Surrogate-model predictions

crystal; method; remark; W_sep [J m⁻²]
film of I4/mmm TiAl3 (001) on Aem2 Bi2TeO5 (100); ML-estimated r2SCAN+rVV10; this method failed a lab check: work of separation; 2.6
film of Pm-3m ZrRu (110) on I4/mmm MoSi2 (110); ML-estimated r2SCAN+rVV10; -; 4.1
film of Cmcm NiB (010) on P6_3/mmc YSF (10-10); ML-estimated r2SCAN+rVV10; this method failed a lab check: work of separation; 0.6
film of Pnnm CuSe2 (101) on Fd-3m Ge (100); ML-estimated r2SCAN+rVV10; this method failed a lab check: work of separation; 1.2
film of Pm-3n Nb3Au (111) on P-3m1 SrMg2Bi2 (0001); ML-estimated r2SCAN+rVV10; this method failed a lab check: work of separation; 1.9
film of P6_3/mmc V2AlC (0001) on Fm-3m LiI (100); ML-estimated r2SCAN+rVV10; this method failed a lab check: work of separation; 1
film of I-42d MgGeAs2 (100) on R-3m Ca2Pt3O8 (0001); ML-estimated r2SCAN+rVV10; -; 1.2
Cmcm LaRh(010) on F-43m ZnSe(110); ML-estimated r2SCAN+rVV10; this method failed a lab check: work of separation; 1